# ML estimates

When Ca<sub>10</sub>(PO<sub>4</sub>)<sub>6</sub>Se (space group P-3) is calculated with ML-r²SCAN, the electron band mass is 0.75 m_0. When Mg<sub>10</sub>Cd<sub>2</sub>Hg<sub>3</sub>Br<sub>30</sub> (space group P-31m) is calculated with ML-r2SCAN+rVV10, the electron band mass is 0.46 m_0. We ran ML-r²SCAN on KRbWO2F4 (space group P4/nmm) and found that its electron band mass is 10.1 m_0. We ran ML-r²SCAN on KH<sub>4</sub>Br<sub>5</sub> (space group I4<sub>1</sub>/a) and found that its electron band mass is 0.45 m_0.